Surrogate-model predictions for real and hypothetical materials (not calculations).

tetragonal AcNiBi2 in P4/nmm, no. 129 / ML-DFT-r2SCAN / reflectance (450 nm) 43 %
orthorhombic MnNb2V2PdPt3 in Cmcm, no. 63 / ML-DFT-r2SCAN / reflectance (450 nm) 57 %